Estimates, from a fitted model

# ML-estimated formation enthalpy [eV/atom]
Co2GaSn: -0.20
Ce3Be4V2Cu3: -0.10
ZrPd2: -0.77
NaH2NO3 (space group P2_1/c, no. 14): -0.9
WPb5O8: -1.5
BaIn3I11 (barium indium iodide): -0.9
Li4HgBr6 (lithium mercury bromide): -1.5
Al4Si3 (aluminum silicide) (space group R-3m, no. 166): -0.04